Estimates for ideal, clean interfaces

[surrogate r2SCAN+rVV10] TiH2 (101) [I4/mmm] on ZrH2 (101) [I4/mmm]: ideal work of separation = 1.9 J/m^2
[surrogate r2SCAN+rVV10] Pm-3m NbIr3(111) on Pm-3m VTc(100): ideal work of separation = 5.4 J/m^2
[surrogate r2SCAN+rVV10] MgAg (100) [Pm-3m] on PbTe (100) [Fm-3m] (remark: this method failed a lab check: work of separation): ideal work of separation = 1 J/m^2
[surrogate r2SCAN+rVV10] MgPd (111) [Pm-3m] on HfGe2 (010) [Cmcm]: ideal work of separation = 2.8 J/m^2